Surrogate-model predictions

## monoclinic ZrO2 in P21/c, Ag on Zr's site next to N on O's site
surrogate HSE06 results
binding energy (positive if they attract) (Ag_Zr(-3) + N_O(+2) → Ag_Zr–N_O(-1)): 2.18 eV

## wurtzite GaN in #186, Mn<sub>i</sub>–B<sub>Ga</sub> pair
ML-estimated HSE06 results
binding energy (positive if they attract) (between neutral defects): 1.07 eV

## diamond-cubic Ge in Fd-3m, Sn on Ge's site next to interstitial F
surrogate HSE06 results
binding energy (positive if they attract) (between neutral defects): -0.01 eV

## bixbyite In<sub>2</sub>O<sub>3</sub> in #206, C<sub>i</sub>–Mo<sub>In</sub> pair
ML-estimated HSE06 results
binding energy (positive if they attract) (between neutral defects): 1.54 eV

## 2H-MoS<sub>2</sub>, K<sub>i</sub>–O<sub>S</sub> pair
ML-predicted HSE06 results
binding energy (positive if they attract) (O_S(0) + K_i(+1) → O_S–K_i(+1)): 0.18 eV

## polar orthorhombic HfO<sub>2</sub> in #29, Ti<sub>Hf</sub>–Ca<sub>Hf</sub> pair
surrogate HSE06 results
binding energy (positive if they attract) (Ca_Hf(-2) + Ti_Hf(-2) → Ca_Hf–Ti_Hf(-4)): -0.56 eV

## HfZrO4 in Pc, C on Zr's site next to Ta on Hf's site, an ordered alloy
ML-predicted HSE06 results
binding energy (positive if they attract) (C_Zr(-4) + Ta_Hf(-1) → C_Zr–Ta_Hf(-5)): 0.77 eV

## monoclinic Ga<sub>2</sub>O<sub>3</sub>, S<sub>O</sub>–Mo<sub>Ga</sub> pair
estimated HSE06 results
binding energy (positive if they attract) (Mo_Ga(+3) + S_O(0) → Mo_Ga–S_O(+3)): -0.1 eV

## wurtzite AlN in P63mc, Sn on Al's site next to interstitial Fe
ML-predicted HSE06 results
binding energy (positive if they attract) (Fermi level at the conduction band's bottom): 0.75 eV

## low quartz (SiO<sub>2</sub>), Mg<sub>Si</sub>–K<sub>Si</sub> pair
ML-estimated HSE06 results
binding energy (positive if they attract) (K_Si(-1) + Mg_Si(0) → K_Si–Mg_Si(-1)): 4.35 eV

## B4 ZnO, Sr<sub>Zn</sub>–Cu<sub>Zn</sub> pair
ML-predicted HSE06 results
binding energy (positive if they attract) (Cu_Zn(0) + Sr_Zn(0) → Cu_Zn–Sr_Zn(0)): 0.11 eV

## InGaZnO4 in P2/m, no. 10, B replacing Zn adjacent to Si replacing Ga, an ordered alloy
ML-predicted HSE06 results
binding energy (positive if they attract) (B_Zn(+1) + Si_Ga(+1) → B_Zn–Si_Ga(+2)): -0.1 eV